| Formula | Symmetry | Method | Remark | Result |
|---|---|---|---|---|
| ScTaO4 | P21/c | ML-hybrid DFT (HSE06) | - | index of refraction 2.13 |
| Pa3AgBi3Sb | Pmm2 | ML-DFT (r2SCAN) | - | ε$_{2}$^inter(5 eV) 10.3 |
| P63/mmc Cd(0001) on I-42d CdSnAs2(100) | - | ML-r2SCAN+rVV10 with HSE06 band edges | this method failed a lab check | hole barrier height 0.41 eV |
| ZnInO(PO$_{4}$) | P$\bar{1}$ | ML-DFT (r2SCAN) | - | predicted a$_{V}$ (lowest direct gap) -4.58 eV |
| Zr3V2Cr4Mo3 | Immm | ML-DFT (r2SCAN) | - | ω$_{max}$ 321 cm-1 |
| AgSnGe$_{2}$Te$_{4}$Se | P$\bar{4}$2m | ML-DFT (r2SCAN) | - | minimum plasma energy ħω_p 1.80 eV |
| KCuGa$_{2}$ | P4/mbm | ML-DFT (r2SCAN) | - | cohesive energy E$_{c}$ 2.69 eV per atom |
| Pt2InGa | P-6m2 | ML-DFT (r2SCAN) | - | ε$_{2}$^inter(0.5 eV) 20.7 |
| Ba$_{3}$Mg$_{3}$Cu$_{3}$PtSe$_{7}$ | P2/c | ML-DFT (r2SCAN) | - | Young's modulus E 60 GPa |
| Mn$_{2}$NbS$_{6}$ | C2/m | ML-r2SCAN+rVV10 | - | N(E$_{F}$) 0.314 per eV per atom |
| La2ZnH8 | Immm | ML-r2SCAN shifted to the HSE06 gap | - | birefringence value (Δn) at λ = 589 nm 0.180 |
| Ir$_{4}$PtZn$_{2}$Ga | P4/mmm | ML-DFT (r2SCAN) | - | N(E$_{F}$) 0.658 per eV per atom |